Surrogate-model predictions for materials that may not exist (not first-principles results)

Task: estimate the ML-DFT-r2SCAN result for lanthanum tungsten nitride (LaWN$_3$) [Cmcm, no. 63] (remark: without LO-TO splitting).
Answer: highest zone-center phonon frequency 991 cm-1

Q: What does ML-r2SCAN+rVV10 give for SrCaMgAs$_2$ [Cmc2$_1$, no. 36] (remark: without LO-TO splitting)?
A: The highest zone-center phonon frequency is 303 cm-1.